Machine-learning estimates, not calculations

Formula; Theory; Remark; Work of separation [J/m²]
P63/mmc CrSb(10-10) on I-42d MgGeP2(110); ML-predicted r2SCAN+rVV10; this method failed a lab check: work of separation; 1.61
I4/mmm WSi2(001) on Pnma BaBr2(101); ML-predicted r2SCAN+rVV10; this method failed a lab check: work of separation; 0.48
fcc Al(111)/cubic YZn(111) interface; ML-predicted r2SCAN+rVV10; -; 2.28
fcc Au(111)/cubic CoAl2O4(111) interface; ML-predicted r2SCAN+rVV10; this method failed a lab check: work of separation; 0.95
β′-TaRu(101)/orthorhombic ZrPtGe(001) interface; ML-predicted r2SCAN+rVV10; -; 3.82
tetragonal K2PtCl4(100)/hexagonal PbI2(0001) [4H polytype] interface; ML-predicted r2SCAN+rVV10; -; 0.15
hexagonal AuSn(0001)/hexagonal YB2(11-20) interface; ML-predicted r2SCAN+rVV10; -; 2.67
Im-3m Na(100) on Pm-3m YZn(110); ML-predicted r2SCAN+rVV10; -; 0.81
cubic NiMnSb(110)/hexagonal InN(11-20) interface; ML-predicted r2SCAN+rVV10; this method failed a lab check: work of separation; 1.76
Ce(111) bonded to rutile-structured SiO2(110); ML-predicted r2SCAN+rVV10; this method failed a lab check: a work of adhesion's change between two substrates; 1.9
orthorhombic NiGe(101)/bcc Nb(111) interface; ML-predicted r2SCAN+rVV10; -; 4.09
β-K2SO4(001)/cubic CsPbCl3(100) interface; ML-predicted r2SCAN+rVV10; -; 0.35